compound  symmetry  system  theory  remark  result
Ga2 Se2 Te1  P-4m2  at 300 K  ML-r2SCAN+rVV10  -  isotopically pure lattice thermal conductivity 6.2 W/m-K
PbHfO3/BaSnO3 on BaZrO3(001)  -  -  an ML model of a dielectric-dependent hybrid with spin–orbit coupling  this method failed a lab check  Ev(PbHfO3) - Ev(BaSnO3) 1.08 eV
C8H16Cl3O4S2Sb  P-1  -  ML-hybrid DFT (HSE06)  -  predicted Eg 4.60 eV
Cu(111) on CaTiO3(001) (orthorhombic perovskite structure)  -  -  ML-r2SCAN+rVV10  this method failed a lab check  separation work 0.93 J/m^2
Ga1 Ir2 Nb2 Sb1  I-42d  point defect W(Sb)  ML-r2SCAN with HSE06 band edges  further charges may be stable  (+1/0) donor level above the valence band 0.73 eV
Ge1 La4 S2(023)  Cmcm  -  ML-r2SCAN+rVV10  -  work function φ 2.74 eV
Cs2 Ga1 In1 P4 Si1  C222  -  ML-r2SCAN+rVV10  -  effective mass of electrons 0.38 m_e
Li dissolved in Ir at 700 K  -  -  ML-DFT (r2SCAN)  -  free energy change per solute atom on segregation from the bulk to grain boundaries -0.36 eV
Sb2Te3(0001) covered by AuSn(0001)  -  -  ML-r2SCAN+rVV10 with HSE06 band edges  this method failed a lab check  electron barrier height -0.22 eV
SrSi on H-terminated diamond(110)  -  -  ML-r2SCAN with HSE06 band edges  this method failed a lab check  electron barrier height 3.32 eV
amorphous Si59Sr28Al13 oxynitride with 6% N  -  -  ML-DFT (r2SCAN)  a learned potential made the glass  energy of formation -2.96 eV per atom
As1 Br6 K1 Li2  R-3  -  ML-r2SCAN+rVV10  -  enthalpy of formation -1.24 eV per atom
1L GaTe/HfSiS interface  -  -  ML-r2SCAN+rVV10  -  unrelaxed work of separation W_sep 0.29 J/m^2
Ge1 Zr3  P42/n  diffusion of interstitial zirconium, path: the easiest  ML-r2SCAN on a learned potential's paths  -  barrier height for migration 0.45 eV
H14 I2 N4 Pd2 S14  C2/c  -  ML-r2SCAN+rVV10  -  effective mass of electrons 1.44 m_e
CoSb contact to InGaAs2(001)  -  -  ML-r2SCAN with HSE06 band edges  this method failed a lab check  electron barrier height 0.01 eV
Ac3 B1 Se6  Cmc21  point defect B(i)  ML-hybrid DFT (HSE06)  further charges may be stable  (0/-1) acceptor level above the valence band 1.85 eV
Ta2AlC contact to ZnTe(110)  -  -  ML-r2SCAN with HSE06 band edges  this method failed a lab check  electron barrier height 0.80 eV
BaO2(001) covered by AlTi4N3(0001)  -  -  ML-r2SCAN+rVV10 with HSE06 band edges  this method failed a lab check  electron barrier height 2.31 eV
La2 Si3 Zn2  Cmcm  -  ML-DFT (r2SCAN)  -  ρ(300 K) 58 μΩ·cm
ScZn12 contact to Cd2SeTe(001)  -  -  ML-DFT (r2SCAN)  -  interfacial energy per unit area (γ_int) 0.31 J/m^2
glassy Si–Ti–O–N (21.4 at.% Si, 14.2 at.% Ti, 50.9 at.% O and 13.5 at.% N)  -  -  ML-DFT (r2SCAN)  a learned potential made the glass  predicted band gap including tail states 2.13 eV
1L SnO/VSe2 interface  -  -  ML-r2SCAN+rVV10 with HSE06 band edges  this method failed a lab check  electron barrier height 2.77 eV
film of TiAl(101) on rock salt-structured SrO(001)  -  -  ML-r2SCAN+rVV10  this method failed a lab check  separation work 1.08 J/m^2